Calculated results with some random noise added

[approximate HSE06] α-quartz SiO2, 1NN complex of one Zr atom in place of a host Si atom with an extra O atom between lattice sites: complex binding energy for total charge -1 = 1.39 eV
[approximate HSE06] β-Ga2O3, complex of a lithium atom occupying a gallium site and a Sn_Ga substitution: pair binding energy (Li_Ga(-1) + Sn_Ga(+1) → Li_Ga–Sn_Ga(0)) = 0.7 eV
[approximate HSE06] zircon-type HfSiO4, complex of one Y atom in place of a host Hf atom and Si substituting for Hf at nearest-neighbour separation: binding energy (Fermi level at mid-gap) = 0.15 eV
[approximate HSE06] C (Fd-3m), first-neighbour pair formed by Al at a site normally held by C and Al substituting for C: binding energy (positive if they attract) (Al_C(0) + Al_C(0) → Al_C–Al_C(0)) = 2.92 eV
[approximate HSE06] monoclinic ZrO2 (P21/c), Mg on Zr's site next to interstitial F (remark: Mg_Zr–F_i can rearrange into a lower defect; F_i can rearrange into a lower defect): binding energy when E_F lies at the conduction band's bottom = -0.22 eV
[approximate HSE06] wurtzite GaN, carbon replacing a gallium atom paired with fluorine on the nitrogen site: binding energy (positive if they attract) (C_Ga(+1) + F_N(+1) → C_Ga–F_N(+2)) = 2.02 eV
[approximate HSE06] CuAu-I ordered InGaAs2, Be at a Ga site next to C on the As site, an ordered alloy: binding energy (positive if they attract) (Fermi level at the valence band's top) = -0.39 eV
[approximate HSE06] diamond cubic Si (Fd-3m), S at a Si site next to a Sn_Si substitution: reaction energy gain for S_Si(+1) + Sn_Si(0) → S_Si–Sn_Si(+1) = 0.4 eV
[approximate HSE06] α-Al2O3, C substituting for Al as a nearest neighbour of the Al monovacancy (remark: C_Al–v_Al(-5) may not be converged; the host may rearrange around C_Al(-2); v_Al can rearrange into a lower defect): binding energy of the complex formed via C_Al(-2) + v_Al(-3) → C_Al–v_Al(-5) = -1.43 eV
[approximate HSE06] zinc-blende GaP (F-43m), nearest-neighbor pair of a H interstitial and N substituting for P: binding energy (positive if they attract) (N_P(0) + H_i(0) → N_P–H_i(0)) = 1.5 eV
[approximate HSE06] zinc-blende GaAs, Zn_Ga substitutional defect as a nearest neighbour of the Cu-on-Ga substitution: equilibrium binding energy at the valence band's top = -0.21 eV
[approximate HSE06] monoclinic HfO2 (P21/c), Mg atom occupying a Hf site beside Mg replacing a Hf atom (remark: the host may rearrange around Mg_Hf–Mg_Hf(0)): binding energy in the neutral charge state = 0.9 eV